Surrogate-model predictions

Imm2 SrSi6N8(100) on I4/mmm Na4OI2(001) | ML-estimated r2SCAN+rVV10 | work of separation 0.5 J/m²